ML-DFT-r2SCAN predicts that the (101) Fe2 Si2 Tm1 surface (I4/mmm, No. 139) has a vacuum work function of 3.3 eV. ML-DFT-r2SCAN predicts that the (110) surface of SmTa2Os2W6 (Pmc21) has a vacuum work function of 3.9 eV.